Q: What does ML-r2SCAN+rVV10 give for Bi<sub>2</sub>HgSe<sub>4</sub> (space group R-3m)?
A: The formation energy is -0.36 eV per atom.

Q: What does ML-r2SCAN+rVV10 give for Fr<sub>6</sub>Hf<sub>2</sub>O<sub>7</sub> (space group P-1)?
A: The formation energy is -2.38 eV per atom.

Q: What does ML-DFT (r2SCAN) give for Ba<sub>2</sub>SmZn<sub>3</sub>CuRh<sub>3</sub> (space group P-6m2)?
A: The formation energy is -0.41 eV per atom.

Task: estimate the ML-DFT (r2SCAN) result for IrPtZn<sub>4</sub>Si<sub>2</sub> (space group P-6m2).
Answer: formation energy -0.41 eV per atom

Q: What does ML-DFT (r2SCAN) give for KLi<sub>6</sub>Zn<sub>8</sub>B<sub>24</sub> (space group P6/mmm)?
A: The formation energy is -0.13 eV per atom.

Task: estimate the ML-DFT (r2SCAN) result for SPtNi<sub>4</sub> (space group Cmcm).
Answer: formation energy -0.12 eV per atom

Q: What does ML-DFT-LDA give for Y<sub>4</sub>SeS<sub>3</sub> (space group R-3m)?
A: The formation energy is -2.20 eV per atom.

Q: What does ML-r2SCAN+rVV10 give for (GeF<sub>4</sub>)(NOF<sub>3</sub>) (space group R3m)?
A: The formation energy is -1.69 eV per atom.

Q: What does ML-r2SCAN+rVV10 give for Ge<sub>5</sub>In<sub>2</sub>Te<sub>8</sub> (space group C2/m)?
A: The formation energy is -0.11 eV per atom.

Q: What does ML-DFT (r2SCAN) give for B<sub>2</sub>As<sub>4</sub>IrAu<sub>3</sub> (space group P-1)?
A: The formation energy is -0.03 eV per atom.

Q: What does ML-DFT (PBEsol) give for Sr<sub>5</sub>Ag (space group P4/mmm)?
A: The formation energy is -0.06 eV per atom.

Q: What does ML-DFT (r2SCAN) give for ZrNi<sub>7</sub>N<sub>4</sub> (space group Cmcm)?
A: The formation energy is -0.25 eV per atom.